# Surrogate-model predictions for known or invented materials

When K24Ir8O33 (space group Cmm2) is calculated with ML-DFT-r2SCAN (remark: without LO-TO splitting), the highest zone-center phonon is 811 cm⁻¹.

We ran ML-r2SCAN+U on K2Na3FeO4 (space group P21/c) (remark: without LO-TO splitting) and found that its highest zone-center phonon is 633 cm⁻¹.

We ran ML-r2SCAN+rVV10 on AuS3F2 (space group P21/c) (remark: without LO-TO splitting) and found that its highest zone-center phonon is 635 cm⁻¹.

We ran ML-DFT-r2SCAN on V2Bi2Sb2O13 (space group C2) (remark: without LO-TO splitting) and found that its highest zone-center phonon is 919 cm⁻¹.

We ran ML-r2SCAN+U on Ca2ScMoO6 (space group C2/m) (remark: without LO-TO splitting) and found that its highest zone-center phonon is 803 cm⁻¹.

When HgInTe (space group P3m1) is calculated with ML-r2SCAN+rVV10 (remark: without LO-TO splitting), the highest zone-center phonon is 122 cm⁻¹.

We ran ML-DFT-r2SCAN on OsInGaAl (space group Pmn21) (remark: without LO-TO splitting) and found that its highest zone-center phonon is 388 cm⁻¹.

We ran ML-DFT-r2SCAN on LiBa3NbO6 (space group Pbam) (remark: without LO-TO splitting) and found that its highest zone-center phonon is 718 cm⁻¹.

We ran ML-r2SCAN+rVV10 on Sn2Se (space group Cmcm) (remark: without LO-TO splitting) and found that its highest zone-center phonon is 171 cm⁻¹.

When Ir2O3 (iridium sesquioxide) (space group Pbcn) is calculated with ML-DFT-r2SCAN (remark: without LO-TO splitting), the highest zone-center phonon is 688 cm⁻¹.

We ran ML-r2SCAN+rVV10 on Ca2P2S6 (space group R-3) (remark: without LO-TO splitting) and found that its highest zone-center phonon is 586 cm⁻¹.

We ran ML-r2SCAN+rVV10 on Ga2Al2SnSb2Se (space group P-1) (remark: without LO-TO splitting) and found that its highest zone-center phonon is 342 cm⁻¹.